Surrogate-model predictions

| crystal | functional | remark | work of separation [J m-2] |
|---|---|---|---|
| GaAs(111)B (F-43m)/YSF(0001) (P63/mmc) interface | surrogate r2SCAN+rVV10 | - | 0.66 |
| R-3m BaSiF6(10-10) on P-421m BaS3(001) | surrogate r2SCAN+rVV10 | - | 0.43 |
| Pd7Se2(001) (P21/c)/CsAgO(110) (I4/m) interface | surrogate r2SCAN+rVV10 | this method failed a lab check: work of separation | 0.84 |
| P6/mmm LaCu2(10-11) on C2/m Sr2Ru3O10(100) | surrogate r2SCAN+rVV10 | - | 3.15 |
| FeSi(110) (P213)/ZnGeP2(110) (I-42d) interface | surrogate r2SCAN+rVV10 | - | 2.11 |
| GaSb(110) (F-43m)/RbO(011) (Immm) interface | surrogate r2SCAN+rVV10 | - | 0.25 |
| Pmmn RuB2(110) on Pm-3m SrTiO3(100) | surrogate r2SCAN+rVV10 | this method failed a lab check: work of separation | 1.62 |
| P63/mmc Nb2GaC(0001) on P4/mmm MnIr(110) | surrogate r2SCAN+rVV10 | - | 5.22 |
| Al(111) (Fm-3m)/RbO(011) (Immm) interface | surrogate r2SCAN+rVV10 | this method failed a lab check: work of separation | 0.38 |
| ThRh3(111) (Pm-3m)/SrCO3(001) (Pnma) interface | surrogate r2SCAN+rVV10 | this method failed a lab check: work of separation | 1.11 |
| Ta3B2(110) (P4/mbm)/Ti2AlN(0001) (P63/mmc) interface | surrogate r2SCAN+rVV10 | - | 5.3 |
| F-43m BAs(110) on C2/c Nb2O5(100) | surrogate r2SCAN+rVV10 | - | 1.31 |
| PtSn2(111) (Fm-3m)/CaSnO3(010) (Pnma) interface | surrogate r2SCAN+rVV10 | this method failed a lab check: work of separation | 1.06 |
| Nb3B4(001) (Immm)/MgH2(110) (P42/mnm) interface | surrogate r2SCAN+rVV10 | this method failed a lab check: work of separation | 2.79 |
| P-6m2 MoC(11-20) on R-3m BaNiF6(11-20) | surrogate r2SCAN+rVV10 | this method failed a lab check: work of separation | 2.62 |
| HoTl(100) (Pm-3m)/YMg(110) (Pm-3m) interface | surrogate r2SCAN+rVV10 | - | 2.18 |